Calculated results with some random noise added

* monoclinic HfO2 in P21/c, In on Hf's site next to Sc on Hf's site: approximate HSE06 (remark: the host may rearrange around In_Hf–Sc_Hf(+1)) (+/0) CTL above the VBM 0.19 eV